## TaC(100)/1L PtS2 junction
ML-r²SCAN+rVV10 with HSE06 band edges results
remark: this method failed a lab check
electron barrier height: 0.75 eV

## P-3m1 ZrS2(0001) on P21/m TiS3(001)
ML-r²SCAN+rVV10 with HSE06 band edges results
valence band offset E_v(film) − E_v(substrate): -0.89 eV

## InSbO3 (C2)
ML-r²SCAN+rVV10 results
formation energy: -1.63 eV atom⁻¹

## bilayer SbS2
ML-r²SCAN+rVV10 results
remark: this method failed a lab check
work of separation: 0.318 J/m2

## Ge2Ba2S (R-3m), (10-14) face
ML-r²SCAN+rVV10 results
work function φ: 2.81 eV

## K4Ca4NpTeO12 (R-3m)
ML-r²SCANh results
remark: without LO-TO splitting
highest phonon wavenumber at q = 0 (without LO–TO splitting): 719 cm⁻¹

## KLiSe2O7 (P4/mmm)
ML-r2SCAN meta-GGA results
CBM effective mass: 0.71 m_e

## Pd3Pb/H-terminated diamond(001)
ML-r²SCAN with HSE06 band edges results
remark: this method failed a lab check
electron barrier height: 4.85 eV